Formula; Symmetry; System; Theory; Remark; Result
Mg4Sn5O14; P-1; Ni on Sn's site; ML-r²SCAN with HSE06 band edges; further charges may be stable; transition level above valence band (0/-1) 2.24 eV
V2Tc2Si; I4/mmm; -; ML-r2SCAN; -; formation energy -0.49 eV/atom
Sb3F10; Pm; -; ML-HSE06; -; predicted band gap 5.39 eV
LuWO4; P2/c; -; ML-r²SCAN, with HSE06's ε∞; -; static dielectric constant 17.9